These notes report only estimates from a machine-learned model of what the named methods would give, not calculations or measurements. Some random noise has been added.

The table lists the surrogate HSE06 binding energy (positive if they attract) (between neutral defects) for the complex formed by an interstitial Mn atom and a substitutional Te atom in cubic C (carbon) (#227) as about 0.96 eV.
The entry for Si-site Al complexed with Si-site Se in zinc-blende SiGe (F4̄3m, an ordered alloy) records the surrogate HSE06 complex binding energy for neutral pair from neutral constituents (positive if bound) as 1.25 eV.
If surrogate HSE06 is used for the Cu_i-Ni_i complex in diamond cubic elemental silicon (Fd-3m), the resulting pairing energy for neutral defects (> 0 is attractive) is 0.6 eV.
Our surrogate HSE06 estimate of the binding energy (positive if they attract) (between neutral defects) for interstitial oxygen adjacent to nitrogen at an interstitial site in tetragonal SrTiO₃ is about 1.52 eV.
Surrogate HSE06 association energy (neutral pair from neutral constituents, energy cost of separating the pair) for a substitutional Zn impurity at the Ge site adjacent to B at an interstitial site in zinc blende Si₀.₅Ge₀.₅ (ordered alloy phase): 2.4 eV.
Entry for the Sc_i defect at the junction of V5Si3 and SiGe(110) (remark: an idealized interface): surrogate r2SCAN segregation energy (best interface site versus semiconductor bulk, negative values favour pile-up) = about -2.4 eV.
[surrogate r²SCAN+rVV10] The work of separation (relaxed separated slabs minus the joined interface, per unit area, with the impurity on its preferred side) for Ag(111) in contact with MoB(110) (α-MoB type) across an interface containing an amount of S equivalent to 0.93 ML (remark: this method has passed no lab check, and failed one on pairs that react) is about 0.6 J/m2.
Density functional theory with surrogate HSE06 puts the association energy (positive = bound) for neutral defects for interstitial molybdenum paired with interstitial niobium in diamond-cubic germanium (Fd$\bar{3}$m) at 1.8 eV.
We report the surrogate r²SCAN+rVV10 relaxed work of separation (impurity left on the energetically preferred surface) for V(110)/NaF(001) (rock salt type) with 12.8 atoms of Si per square nanometre between film and substrate (remark: this method failed a lab check: a work of adhesion's change between two substrates) as 0.52 J/m2.
The short answer is that the surrogate HSE06 neutral binding energy (referenced to the two isolated neutral defects, positive if pairing is favoured) for the Mo vacancy and the Na-on-Mo substitution on neighbouring sites in monolayer MoS2 is 0.9 eV.
For the interface segregation energy for an extra Ag atom between lattice sites at the interface between amorphous Al2Hf2O7 and Si(001) (remark: an idealized interface; a learned potential made the glass), the surrogate r2SCAN value is -1.14 eV.
For the nearest-neighbour configuration of substitutional Mg on the W site and a single Li adatom in monolayer WS2, the pair binding energy (energy of the isolated neutral defects minus that of the neutral pair) at the surrogate HSE06 level of theory is 2.55 eV.
Applied to Cr on SiGe(110) with Bi substituting for Si at the interface (remark: an idealized interface), surrogate r2SCAN gives the dopant segregation energy as -0.8 eV.
With the surrogate r2SCAN functional, the relaxed work of adhesion for the interface between In(101) and TiSi(210) (FeB type) containing 6.2 atoms of S per square nanometre (remark: not checked against measurements) works out to about 0.35 J/m2.
With surrogate r2SCAN, the interface segregation energy (lowest-energy interface site minus semiconductor bulk site) for one B atom in place of a host Ge atom at the junction of HfSi (FeB type) and Ge(110) (remark: an idealized interface) is about -1.6 eV.
The table lists the surrogate HSE06 binding energy Eb (neutral pair from neutral constituents, energy cost of separating the pair) for As_O–Pt_i in Ga1 In1 O4 Zn1 (No. 10, chemically ordered alloy) as 2.08 eV.
Property: binding energy (positive if bound) for neutral defects; system: the Cl_Sb-C_Sb complex in zinc-blende gallium(III) antimonide (No. 216); surrogate HSE06 value: 1.0 eV.
Within the surrogate HSE06 approximation, the binding energy (positive if they attract) (between neutral defects) for a vacancy of P next to interstitial Ti in zinc-blende GaP (F-43m) takes the value 2.6 eV.
